Ta15TcMo7Ir7 in Amm2 by ML-r²SCAN → plasma frequency ω_p 3.74 eV
Co3YRbCs11Cl21 in Fm-3m, cubic, at 300 K by ML-r²SCAN+U+rVV10 → isotope-pure lattice thermal conductivity (LTC) 0.47 W/(m·K)
La0.5Y0.5ScO3–Ba0.5Ca0.5TiO3 heterointerface on KTaO3(001) by an ML model of a dielectric-dependent hybrid + spin-orbit coupling (remark: this method failed a lab check) → barrier height for holes going from La0.5Y0.5ScO3 to Ba0.5Ca0.5TiO3 -0.22 eV
Cs2KAs7 in P21/c by ML-r²SCAN+rVV10 → predicted VBM–CBM gap 1.60 eV
Sc3Pt on top of a-Al2O3 by ML-r²SCAN (remark: a learned potential made the glass; this method failed a lab check) → effective work function (EWF) 3.44 eV
niobium phosphide (101) on a Ba2ZrO4 (001) substrate by ML-r²SCAN+rVV10 (remark: this method failed a lab check) → work of separation 1.17 J/m2
amorphous BN (atomic ratio B:N = 56:44, 2.425 g/cm3) by ML-r²SCAN+rVV10 (remark: a learned potential made the glass) → elastic modulus 253 GPa
Bi2Sc2Hf2Si in I4/mmm, tetragonal by ML-r²SCAN+rVV10 → formation energy from the elements -0.63 eV atom⁻¹